Output of a DFT surrogate for possibly hypothetical materials (not simulated directly).

ML-r²SCAN+D3 predicts that SiAsS glass (atomic ratio Si:As:S = 39:12:49) (remark: a learned potential made the glass) has a predicted bandgap without tail states of 2.3 eV. ML-PBEsol with spin–orbit coupling gives La8Y12Bi6Sb9 (R-3m) a ρ(300 K) of 55 micro-ohm cm. ML-r²SCAN+rVV10 with HSE06 band edges predicts that the rock salt-structured MgO (110)–Bi (0001) interface has an electron Schottky barrier of 3.7 eV. ML-r²SCAN+rVV10 with HSE06 band edges gives LaMg3 (111)/Al2TiO5 (010) (remark: this method failed a lab check) an electron Schottky barrier of 0.4 eV. ML-DFT-r2SCAN gives LaIn3Sn2 (I4/mmm) a plasma energy ħω_p of 5.4 eV. ML-DFT-r2SCAN predicts that the (21-30) surface of Mg-Mn-Cu compound Mg14MnCu (P-6m2) has a specific surface energy of 0.8 J m⁻². ML-r²SCAN+rVV10 gives the MgB-terminated aluminium diboride-structured MgB2 (10−14)–Bi (0001) interface (remark: this method failed a lab check) a work of interfacial separation per unit area of 0.9 J m⁻². ML-r²SCAN+rVV10 gives Pnnm CuSe2(010) on P213 RuSi(100) (remark: this method failed a lab check) an interface separation energy of 1.8 J m⁻². ML-DFT-r2SCAN gives crystalline Cr3Rh on amorphous HfO2 with 2 O/nm² between them (remark: a learned potential made the glass; this method failed a lab check) an effective work function of the metal on the dielectric of 4.3 eV. ML-r²SCAN+rVV10 predicts that La–Y–Al–O–N glass (24.3 at.% La, 10.8 at.% Y, 9.9 at.% Al, 30.3 at.% O and 24.8 at.% N) (remark: a learned potential made the glass) has an energy of formation from the elements of -2.6 eV per atom. ML-DFT-r2SCAN predicts that Nb3Hf on top of Al2O3 (remark: a learned potential made the glass; this method failed a lab check) has an effective work function of the metal on the dielectric of 3.8 eV. ML-DFT-r2SCAN predicts that YCu2 in contact with AlGaN2 (10-10) has an interfacial energy σ of 0.1 J m⁻². ML-DFT-r2SCAN predicts that LiMg2V3Fe2Ir4 (P-3m1) has a bulk modulus of 182 GPa. an ML model of the study of a defect (r²SCAN+rVV10, against HSE06's band edges) predicts that a Ni interstitial defect in bismuth fluoride Bi2F7 (P21/m) (remark: further charges may be stable) has an E_form (mid-gap Fermi level, growth conditions favoring the defect) of 0.6 eV. ML-DFT-r2SCAN gives the (010) surface of indium gallium tin oxide InGa2SnO6 (P-1) a WF of 4.3 eV. ML-DFT-HSE06 predicts that amorphous Sr42Si34Al24 oxide (remark: a learned potential made the glass) has a predicted band gap (tail states included) of 5.2 eV. ML-DFT-r2SCAN gives MgSc2Ti2Mn2Cd (Cm) a G of 38 GPa. ML-r²SCAN+rVV10 gives Lu–Si–Zr–O glass (19.8 at.% Lu, 11.4 at.% Si, 5.5 at.% Zr and 63.4 at.% O) (remark: a learned potential made the glass) an energy of formation from the elements of -3.5 eV per atom. ML-r²SCAN+rVV10 with HSE06 band edges predicts that PdSi (011)/Si3Ge (110) [diamond structure (100)], lattice match 2 (remark: this method failed a lab check) has an electron Schottky barrier of 0.5 eV. ML-r²SCAN and r²SCAN+rVV10 predicts that the calcium silver tungsten sulfide CaAg2WS4 (P-1) has a static εr of 14. ML-r²SCAN+rVV10 with HSE06 band edges predicts that Pt3Ge (112)/In2Si2O7 (110) (remark: this method failed a lab check) has an electron Schottky barrier of 1.4 eV. ML-DFT-r2SCAN gives the barium neodymium gadolinium oxide Ba3NdGd3O9 (R3) an ion-clamped dielectric constant (r²SCAN) of 4.1. ML-HSE06 with spin–orbit coupling predicts that the junction between In0.75Al0.25As and In0.8125Ga0.1875As0.5P0.5 on a (001) In0.125Al0.875Sb substrate (remark: this method failed a lab check) has a barrier height for holes going from In0.75Al0.25As to In0.8125Ga0.1875As0.5P0.5 of 0.0 eV. ML-r²SCAN+rVV10 predicts that Ir (111)/W2C (111) (remark: this method failed a lab check) has an interface separation energy of 5.0 J m⁻². ML-r²SCAN+rVV10 gives HfTeSe glass (atomic ratio Hf:Te:Se = 12:52:36) (remark: a learned potential made the glass) an energy of formation from the elements of -0.2 eV per atom. ML-r²SCAN+rVV10 gives amorphous As24Ge8Sb16Te52 (remark: a learned potential made the glass) an energy of formation from the elements of 0.1 eV per atom. ML-r²SCAN+rVV10 gives GeTeSe glass (atomic ratio Ge:Te:Se = 43:20:37) (remark: a learned potential made the glass) an elastic modulus of 24 GPa. ML-DFT-r2SCAN predicts that Ca6ZnLa5 (Cmmm) has a G of 14 GPa. ML-DFT-r2SCAN predicts that the platinum aluminum silicide Pt11AlSi24 (P2/m) has a bulk modulus of 160 GPa. an ML model of a dielectric-dependent hybrid with spin–orbit coupling predicts that the junction between KSbO3 and AgTaO3 on a (001) BaTiO3 substrate (remark: this method failed a lab check) has a barrier height for holes going from KSbO3 to AgTaO3 of -0.8 eV. ML-r²SCAN+U predicts that the thallium vanadium silver fluoride TlVAg2F8 (Pmmm) has a predicted Eg of 1.0 eV. ML-r²SCAN with HSE06 band edges gives an Al vacancy in Al3BC3 (R3c) (remark: further charges may be stable) a (-/0) CTL above the VBM of 0.7 eV.